Note: every value here is a machine-learned estimate of the named method's result; none was calculated or measured. Some random noise has been added.

With estimated r2SCAN, the bulk-to-interface segregation energy for the zirconium interstitial at the buried interface of amorphous HfO₂-covered Ge(001) (remark: an idealized interface; a learned potential made the glass) is about -4.9 eV.
Within estimated r2SCAN, the interfacial dopant segregation energy for interstitial copper at the plane of contact between RhSi (FeSi type) and Ge(001) (remark: an idealized interface) comes to about -1.6 eV.
Question: For an interface between Hf (hcp) and Si(110) containing magnesium on the Si sublattice (remark: an idealized interface), what is the bulk-to-interface transfer energy (dopant energy at the best interface site minus that in the semiconductor) in estimated r2SCAN? Answer: about -2.8 eV.
If you need the segregation energy for TiN on Si(111) with one tin atom in place of a host Si atom at the interface (remark: an idealized interface), estimated r2SCAN gives about -1.0 eV.
Note on an interface between PtSi (MnP type) and Ge(110) containing substitutional selenium (remark: an idealized interface): segregation energy (negative when the best interface site is more stable than a site inside the semiconductor) with estimated r2SCAN is -2.0 eV.
According to estimated r2SCAN, the segregation energy (energy change on moving the dopant from inside the semiconductor to its most stable interface site) for interstitial vanadium sitting between the Mo film and the Si(111) surface (remark: an idealized interface) equals about -2.90 eV.
The estimated r2SCAN prediction for the interfacial segregation energy (energy at the preferred interface site, taking the semiconductor interior as zero) of an interstitial carbon atom at an interface site in the ScIn₃/Si(001) stack (remark: an idealized interface) is -2.54 eV.
Result for interstitial manganese at the interface of BaGe (relaxed from COD 2311050) on Si(111) (remark: an idealized interface), estimated r2SCAN level, solute segregation energy (energy with the dopant at its preferred interface site less that with it in the semiconductor): -0.88 eV.
Our estimated r2SCAN estimate of the interface segregation energy (lowest-energy interface site minus semiconductor bulk site) for a single ruthenium interstitial located at the Si(110)/Nb₃Sn boundary (remark: an idealized interface) is -3.14 eV.
Based on estimated r2SCAN, the interfacial segregation energy (energy at the preferred interface site, taking the semiconductor interior as zero) for sulfur occupying one Si site sitting between the YRh film and the Si(001) surface (remark: an idealized interface) is estimated at -2.78 eV.
The bulk-to-interface segregation energy that estimated r2SCAN assigns to one iron atom in an interstitial position at the interface between amorphous Hf₀.₆Mg₀.₄O₁.₆ and Si(001) (remark: an idealized interface; a learned potential made the glass) is 0.03 eV.
Property: segregation energy (minimum dopant energy over interface sites minus its energy within the semiconductor); system: an interstitial aluminum atom at the interface of TiAl₂ (relaxed from COD 1528043) on Si(110) (remark: an idealized interface); estimated r2SCAN value: about -2.6 eV.
Property: interface segregation energy (lowest-energy interface site minus semiconductor bulk site); system: the arsenic-on-Si substitution at the boundary between Si(001) and a film of amorphous Si₀.₉Ge₀.₁O₂ (remark: an idealized interface; a learned potential made the glass); estimated r2SCAN value: -0.4 eV.
Entry for an interstitial chlorine atom at the junction of YRh₂ (relaxed from COD 1537870) and SiGe(001) (remark: an idealized interface): estimated r2SCAN minimum segregation energy (interface minus semiconductor interior, at the most favourable site) = -3.0 eV.
Property: segregation energy per atom (most stable interface position minus a position inside the semiconductor); system: gallium on a host lattice site located at the Si(001)/Nb₃Sn (relaxed from COD 1523423) boundary (remark: an idealized interface); estimated r2SCAN value: about -1.2 eV.
When an extra sodium atom between lattice sites at the SiGe(001) face beneath a layer of Pd₃Sn (remark: an idealized interface) is treated with estimated r2SCAN, the bulk-to-interface segregation energy is -0.6 eV.
Turning to boron at an interstitial site in the interfacial region of YGa/Si(111) (remark: an idealized interface), the estimated r2SCAN dopant segregation energy (best interface site relative to the semiconductor interior, negative if the interface is preferred) amounts to -4.7 eV.
Evaluating the segregation energy (best interface site versus semiconductor bulk, negative values favour pile-up) for the Hf₂Cu/Ge(001) interface with nitrogen substituting for Ge (remark: an idealized interface) with estimated r2SCAN gives -4.3 eV.
